Estimates, from a fitted model

Table. ML-estimated melting point T_m [K].
Li8HfO6 1602
YbTe2 (Imma, no. 74) 1459
Li8GeS6 1241
TiLa3Cl9 1093
FeRu2Si (Fm-3m) 1851
Te3Ni7 (P-1) 1205
Cs3S 636
ScSi4 1254
Ge5Se8 805
BrCl5 189
Pt20La31 1466
BeCo3Cl8 743
AuK 895
Ho0.2La0.8Bi 1964
SrF4 633
WNi7 1634
Ga3InMgO7 2011
ZnCsF3 991
Lu6NbGaGe6O25 1870
NbPd2 1915
Sn2Yb 1186
IrSbO3 (R-3c, no. 167) 1361
Tl2Sn(SbSe3)2 746
STe2 (Aea2) 601
Sc2Ni3Ge5 1304
SnCe 1753
Co3Sr2S2 1499
ZrSnGe 1584
Zn0.6Mg0.4O 2126
EuSiZnS4 (Ama2, no. 40) 1399
CoV 1771
Cs6PrRbO3Cl4 927